Estimates from a network trained on simulations:

## RbIrCl$_4$ (#12)
ML-r2SCAN + spin-orbit coupling results
spin-splitting energy ΔE (CB): 0 meV

## Ca4Te3Se (Cmmm)
ML-r2SCAN+rVV10 results
atomisation energy per atom: 4.4 eV atom⁻¹

## Be$_2$P$_2$O$_7$ (#15)
ML-DFT-HSE06 results
α$_e$: 9 Å³ per formula unit

## HfTa(PO4)3 (R3c)
ML-DFT-HSE06 results
electronic zero-frequency reflectivity R(0): 0.062

## Sm2O3 (Ia-3)
ML-DFT-r2SCAN results
phonon free energy at 50 K: 54 meV/atom

## VS (#123)
ML-DFT-r2SCAN results
interband contribution to ε$_2$ at 3 eV: 12

## K2MgSiS4 (P-421m)
ML-r2SCAN + spin-orbit coupling results
coefficient α of the SOC-induced valence-band spin splitting: 0.052 eV Å

## K$_2$RbIrCl$_6$ (#87)
ML-r2SCAN+rVV10 shifted to the HSE06 gap results
real part of the refractive index at 589 nm with the electric field perpendicular to c: 1.7